In place of calculations or measurements, all entries below give a machine-learned model's estimate of what the named method would yield. Some random noise has been added.

Using estimated r2SCAN, we find that the segregation energy (best interface site versus semiconductor bulk, negative values favour pile-up) for substitutional N on the Si site in the interfacial region of Pd3P/SiGe(001) (remark: an idealized interface) is -2.0 eV.
When the La/Ge(001) heterointerface hosting Al occupying one Ge site (remark: an idealized interface) is treated with estimated r2SCAN, the interface segregation energy (lowest-energy interface site minus semiconductor bulk site) is -1.00 eV.
At the estimated r2SCAN level, the interfacial segregation energy (energy at the preferred interface site, taking the semiconductor interior as zero) for Te on the Si sublattice where Hf5Ge3 meets SiGe(001) (remark: an idealized interface) is about -2.7 eV.
According to estimated r2SCAN, the segregation energy (negative when the best interface site is more stable than a site inside the semiconductor) for the Hf_i defect at the interface that Si(111) forms with ScPt3 (remark: an idealized interface) equals -2.31 eV.
The estimated r2SCAN value of the segregation energy (energy change on moving the dopant from inside the semiconductor to its most stable interface site) for the Mn_i defect at the PtAl2/Si(110) interface (remark: an idealized interface) is -2.2 eV.
Next is an interstitial Zr atom placed at the Ni5Ga3 (relaxed from COD 1523251)-on-Si(001) interface (remark: an idealized interface), where estimated r2SCAN puts the dopant segregation energy (best interface site relative to the semiconductor interior, negative if the interface is preferred) at -2.17 eV.
Based on estimated r2SCAN, the segregation energy (best interface site versus semiconductor bulk, negative values favour pile-up) for an extra Mo atom between lattice sites at an interface site in the EuSi2/SiGe(001) stack (remark: an idealized interface) is estimated at -2.46 eV.
Turning to a single Al atom replacing Si at the interface between Ba and SiGe(110) (remark: an idealized interface), the estimated r2SCAN solute segregation energy (energy with the dopant at its preferred interface site less that with it in the semiconductor) amounts to -0.8 eV.
Property: best-site segregation energy (interface minus semiconductor interior); system: interstitial Zn at the buried interface of ScRu-covered Ge(001) (remark: an idealized interface); estimated r2SCAN value: -3.1 eV.
Checked the estimated r2SCAN segregation energy (negative when the best interface site is more stable than a site inside the semiconductor) for Al on a host lattice site at the buried interface of RhSi-covered Si(110) (remark: an idealized interface) and got -1.6 eV.
System: Te on the Si sublattice at an interface site in the amorphous AlO1.29N0.14/Si(001) stack (remark: an idealized interface; a learned potential made the glass); functional: estimated r2SCAN; segregation energy (energy change on moving the dopant from inside the semiconductor to its most stable interface site): -1.3 eV.
In estimated r2SCAN, the solute segregation energy (energy with the dopant at its preferred interface site less that with it in the semiconductor) associated with an interface between Y2C and Si(001) containing the S interstitial (remark: an idealized interface) is -3.4 eV.
With the estimated r2SCAN functional, the best-site segregation energy for a single Al interstitial at the Ca/Si(110) interface (remark: an idealized interface) works out to -3.02 eV.
Modelling the Sb-on-Si substitution at the interface of PtGa2 (fluorite type) on Si(111) (remark: an idealized interface) with estimated r2SCAN, one finds that the interface segregation energy is -0.9 eV.
Question: For interstitial Al placed at the ErSi-on-SiGe(001) interface (remark: an idealized interface), what is the interfacial segregation energy in estimated r2SCAN? Answer: -2.44 eV.
In this work, the segregation energy (negative when the best interface site is more stable than a site inside the semiconductor) for the Ni_i defect placed at the Zr2Si-on-Si(111) interface (remark: an idealized interface) at the estimated r2SCAN level is about -1.10 eV.
The estimated r2SCAN result for the best-site segregation energy (interface minus semiconductor interior) of a substitutional N atom in the interfacial region of Ta5Si3/Si(111) (remark: an idealized interface) is -2.95 eV.
